Surrogate-model predictions for possibly hypothetical materials (not calculations).

compound, symmetry, system, theory, remark, result
SrTiTeO5, Pc, -, ML-DFT-r2SCAN, -, hole effective mass 2.36 m₀
Na2CaMnF6, R3, -, "ML-HSE06, on the structure from r2SCAN+U", -, clamped-ion dielectric permittivity ε(∞) 1.97
NpY2CdO, P4/mmm, -, ML-DFT-r2SCAN, -, bulk modulus B 81 GPa
SnZr2O5, P4/mmm, -, ML-r2SCAN+rVV10, -, formation energy from the elements -2.94 eV per atom
Zr12Sc8Si2Te5, R-3m, -, ML-r2SCAN+rVV10, -, estimated band-gap energy 0.00 eV
(105) Ga2Co2Se surface, I41/amd, -, ML-DFT-r2SCAN, -, surface energy 0.87 J m-2
amorphous Ge16As13Se28Te43, -, -, ML-r2SCAN+rVV10, a learned potential made the glass, formation energy -0.01 eV per atom
BaAgGe2, Cmcm, -, ML-DFT-r2SCAN, -, estimated band-gap energy 0.00 eV
K2HfSi3O9, P63/m, -, ML-DFT-HSE06, -, estimated band-gap energy 6.68 eV
non-crystalline Ge14S86 (at.%), -, -, an ML model of a learned potential, -, density ρ 2.17 g/cm3
MgPdTe2, P4/mmm, -, ML-r2SCAN+rVV10, -, bulk modulus B 70 GPa
"non-crystalline Nb2O5–HfO2–Al2O3 (57.6 mol% Nb2O5, 30.5 mol% HfO2, 11.9 mol% Al2O3)", -, -, ML-r2SCAN with HSE06's shift, a learned potential made the glass; this method failed a lab check, estimated Tauc gap 4.27 eV
CsSiAsTe, C2/c, S on As's site, ML-r2SCAN with HSE06 band edges, further charges may be stable, (+/0) CTL above the VBM 1.35 eV
rhombohedral RbLuO2(10-14) on top of HfOSe(110) (P213), -, -, ML-r2SCAN+rVV10, this method failed a lab check, work of separation (WoS) 1.11 J m-2
BaCa2Al2Si3B4O18, P4/nmm, -, ML-DFT-HSE06, -, clamped-ion dielectric permittivity ε(∞) 2.86
(111) BeMoO3 surface, P21/c, from the bulk band edges, ML-r2SCAN+U, -, ionization energy 5.71 eV
"β-AlInxGa1−xO3 (x = 0.25)–β-Ga2O3 heterointerface, pseudomorphic on β-In0.25Ga1.75O3(001)", -, -, an ML model of a dielectric-dependent hybrid + SOC, this method failed a lab check, band offset VBM(β-AlIn0.25Ga0.75O3) − VBM(β-Ga2O3) -0.15 eV
Gd3O4Br, Cmcm, Br(O) center, ML-DFT-HSE06, further charges may be stable, acceptor ionization energy (0/−) 5.18 eV
Cu2MnHfS4, I-42m, S on Hf's site, ML-r2SCAN with HSE06 band edges, further charges may be stable, acceptor ionization energy (0/−) 1.19 eV
Y10Ga3Si3, P-62m, -, ML-DFT-r2SCAN, -, intrinsic resistivity at 300 K 190 micro-ohm cm
Mg3Zn2As8P10Ir4, R3m, "S(P) center, at the allowed chemical potentials that minimize its formation energy", ML-r2SCAN with HSE06 band edges, further charges may be stable, defect formation energy at mid-gap 1.34 eV
Y6Ta2Ga9Ir, C2/m, -, ML-DFT-r2SCAN, -, shear modulus μ 61 GPa
LaCuO2, R-3m, Cd(Cu) center, ML-DFT-HSE06, further charges may be stable, (+/0) CTL above the VBM 2.41 eV
rhombohedral NaLuS2(0001) grown on monoclinic Nb2O5(111), -, -, ML-r2SCAN+rVV10 with HSE06 band edges, -, band offset VBM(NaLuS2) − VBM(Nb2O5) 3.13 eV